{"formula": "monoclinic In(TeO₃)Cl(010) slab", "sg": "P2₁/c", "case": "from the bulk band edges", "xc": "ML-hybrid DFT (HSE06)", "IP [eV]": 8.2}
{"formula": "monoclinic Ba₂Al₂Se₅(101) slab", "sg": "P2₁/c", "case": "from the bulk band edges", "xc": "ML-hybrid DFT (HSE06)", "IP [eV]": 5.5}
{"formula": "tetragonal silver aluminium selenide(102) slab", "sg": "I4̄2d", "case": "from the bulk band edges", "xc": "ML-DFT (r2SCAN)", "IP [eV]": 6.0}
{"formula": "rhombohedral sodium niobium oxide(022̄1) slab", "sg": "R3̄c", "case": "from the bulk band edges", "xc": "ML-DFT (r2SCAN)", "IP [eV]": 7.2}
{"formula": "monoclinic Cs₄Fe₂O₅(101̄) slab", "sg": "C2/c", "case": "from the bulk band edges", "xc": "ML-hybrid DFT (HSE06)", "IP [eV]": 3.5}
{"formula": "monoclinic K₃Co₂F₇(423̄) slab", "sg": "C2", "case": "from the bulk band edges", "xc": "ML-hybrid DFT (HSE06)", "IP [eV]": 6.1}
{"formula": "Ca3(BO3)2", "sg": "R-3c", "case": "(10-11) surface, from the bulk band edges", "xc": "ML-DFT (r2SCAN)", "IP [eV]": 5.0}
{"formula": "tetragonal Nb₂Co₂GaSb(110) slab", "sg": "I4̄2d", "case": "from the bulk band edges", "xc": "ML-hybrid DFT (HSE06)", "IP [eV]": 4.6}
{"formula": "triclinic Sr₃V₂O₆(100) slab", "sg": "P1̄", "case": "from the bulk band edges", "xc": "ML-r2SCAN+U", "IP [eV]": 2.6}
{"formula": "hexagonal lithium peroxide(101̄0) slab", "sg": "P6̄2m", "case": "from the bulk band edges", "xc": "ML-hybrid DFT (HSE06)", "IP [eV]": 5.0}
{"formula": "rhombohedral Ca₂CdS₃(011̄2) slab", "sg": "R3̄c", "case": "from the bulk band edges", "xc": "ML-hybrid DFT (HSE06)", "IP [eV]": 5.7}
{"formula": "rhombohedral Cs₄CdBr₆(112̄0) slab", "sg": "R3̄c", "case": "from the bulk band edges", "xc": "ML-hybrid DFT (HSE06)", "IP [eV]": 6.2}
{"formula": "WS2", "sg": "P63/mmc", "case": "(11-20) surface, from the bulk band edges", "xc": "ML-r2SCAN+rVV10", "IP [eV]": 5.2}
{"formula": "trigonal Ba₃As₂S₈(101̄0) slab", "sg": "P3̄m1", "case": "from the bulk band edges", "xc": "ML-hybrid DFT (HSE06)", "IP [eV]": 5.6}
{"formula": "monoclinic Mg₃ZnGe₄As₄N₄(010) slab", "sg": "Cc", "case": "from the bulk band edges", "xc": "ML-DFT (r2SCAN)", "IP [eV]": 5.0}
{"formula": "rhombohedral La₂PoF₄(101̄4) slab", "sg": "R3̄m", "case": "from the bulk band edges", "xc": "ML-hybrid DFT (HSE06)", "IP [eV]": 4.6}